Surrogate-model predictions for possibly hypothetical materials (not calculations).

an ML model of a learned potential run on Y2O3-SiO2-SrO-TiO2 glass (molar ratio 31.6:28.9:27.6:11.8) finished: density = 4.35 g/cm³
an ML model of a learned potential run on Si0.59Mg0.41O1.14N0.3 glass finished: density = 2.69 g/cm³
an ML model of a learned potential run on Se34Ge28S27Si11 glass finished: density = 3.44 g/cm³
an ML model of a learned potential run on S39Se38As18Te5 glass finished: density = 3.49 g/cm³
an ML model of a learned potential run on S51Si49 glass finished: density = 2.05 g/cm³
an ML model of a learned potential run on amorphous silicon titanium aluminum oxynitride (Ti/(Si+Ti+Al) = 0.1, Al/(Si+Ti+Al) = 0.08, N/(N+O) = 0.37) finished: density = 2.70 g/cm³
an ML model of a learned potential run on S67Si33 glass finished: density = 1.79 g/cm³
an ML model of a learned potential run on La2O3-MgO-SiO2 glass (molar ratio 25.8:42.8:31.4) finished: density = 4.61 g/cm³
an ML model of a learned potential run on amorphous Si48Ti37Fe15 oxide finished: density = 2.98 g/cm³
an ML model of a learned potential run on amorphous As66Al34 oxide finished: density = 3.26 g/cm³
an ML model of a learned potential run on amorphous Si87Ta13 oxynitride with 38% N finished: density = 3.42 g/cm³
an ML model of a learned potential run on Si0.33Sc0.29Ta0.22Al0.16O1.3N0.39 glass finished: density = 4.44 g/cm³
an ML model of a learned potential run on amorphous S9Ge10Si13Se68 finished: density = 3.39 g/cm³
an ML model of a learned potential run on amorphous Si68La32 oxide finished: density = 3.63 g/cm³
an ML model of a learned potential run on amorphous As17Ga11S60Te12 finished: density = 3.38 g/cm³
an ML model of a learned potential run on MgO/Al2O3-doped GeO2 glass (12.6 mol% MgO and 4.7 mol% Al2O3) finished: density = 3.28 g/cm³
an ML model of a learned potential run on Se39Ga34Ge27 glass finished: density = 4.70 g/cm³
an ML model of a learned potential run on Sc0.5Ge0.36Ta0.14O1.37N0.3 glass finished: density = 4.66 g/cm³
an ML model of a learned potential run on amorphous As8Si5Se69Te18 finished: density = 4.36 g/cm³
an ML model of a learned potential run on Si0.71Sr0.23Y0.06O1.61N0.08 glass finished: density = 3.02 g/cm³
an ML model of a learned potential run on MgO-Y2O3-GeO2 glass (molar ratio 74.3:14.3:11.4) finished: density = 3.80 g/cm³
an ML model of a learned potential run on amorphous Si74Ni26 oxynitride with 22% N finished: density = 2.75 g/cm³
an ML model of a learned potential run on Ga49Te29Ge22 glass finished: density = 5.05 g/cm³
an ML model of a learned potential run on S78Si12As10 glass finished: density = 2.05 g/cm³